LiH₄BrO₆·H₂O in P1̄; ML-HSE; electronic permittivity: 2.3
Ba2 O7 Si2 Zn1 in P4₂/mnm; ML-r²SCAN; electronic permittivity: 3.0
NiZn2F6 in P42/mnm; ML-r²SCAN; electronic permittivity: 2.5
BaLaNiNbO6 in P1; ML-HSE; electronic permittivity: 4.6
NaEuMo₂O₈ (sodium europium molybdate) in I4̄; ML-HSE; electronic permittivity: 3.8
NaSrAsO4 in Pnma; ML-r²SCAN; electronic permittivity: 2.7
KLaTaPbIO10 in P-1; ML-GGA-PBEsol; electronic permittivity: 4.3
Ca2CdAs2 in Pnma; ML-r²SCAN; electronic permittivity by r2SCAN: 10
Ca3YRhS6 in R-3c; ML-HSE; electronic permittivity: 6.2
C₆H₁₅BrY₃NaO₃ in P31c; ML-HSE; electronic permittivity: 2.9
Ag2 Cl6 Pb1 in P3̄1m; ML-HSE06, on the structure from r2SCAN+rVV10; electronic permittivity in HSE06: 4.8
ordered Cs₁.₂Na₀.₈ZrS₃ in Pca2₁; ML-HSE; electronic permittivity: 4.2
Ag2SnMnO4 in P2/c; ML-HSE06, on the structure from r2SCAN+U; electronic permittivity: 4.7
ordered K₀.₂₅Rb₁.₇₅In₄O₇ in P2₁; ML-r²SCAN; electronic permittivity by r2SCAN: 3.6
ZnCr₂S₄ (zinc thiochromite) in Fd3̄m; ML-r2SCAN+rVV10 and HSE06; electronic permittivity: 7.5
Bi1 F16 La2 Rb4 Sb1 in P1; ML-r²SCAN; electronic permittivity by r2SCAN: 2.5